At the ML-r2SCAN shifted to the HSE06 gap level, Ba2H5V (I4mm) shows a real part of the refractive index for E ∥ c at 589 nm of 2.32.

At the ML-r2SCAN shifted to the HSE06 gap level, Li3AlF6 (lithium hexafluoroaluminate) (C2/c) shows a real part of the refractive index for E ∥ c at 589 nm of 1.38.

According to ML-r2SCAN+U shifted to the HSE06 gap, CKMnNO3 (P-6c2) has a real part of the refractive index for E ∥ c at 589 nm of 1.69.

At the ML-r2SCAN shifted to the HSE06 gap level, Er2GeO5 (Ama2) shows a real part of the refractive index for E ∥ c at 589 nm of 1.88.

At the ML-r2SCAN shifted to the HSE06 gap level, O7SbY3 (Cmcm) shows a real part of the refractive index for E ∥ c at 589 nm of 1.94.

At the ML-r2SCAN+rVV10 shifted to the HSE06 gap level, S4Sr2Te (Ama2) shows a real part of the refractive index for E ∥ c at 589 nm of 2.68.

According to ML-r2SCAN+rVV10 shifted to the HSE06 gap, HfNbO10Rb3S2W2 (P2_1/m) has a real part of the refractive index for E ∥ c at 589 nm of 2.03.

At the ML-r2SCAN+rVV10 shifted to the HSE06 gap level, BrCuHSr (R3m) shows a real part of the refractive index for E ∥ c at 589 nm of 2.24.